Estimated by a model fitted to DFT

Q: What does estimated r2SCAN+rVV10 give for a SrAg₅(0001) (P6/mmm)/Bi₃Se₄(0001) (R3̄m) junction?
A: The work of separation is 1.1 J/m².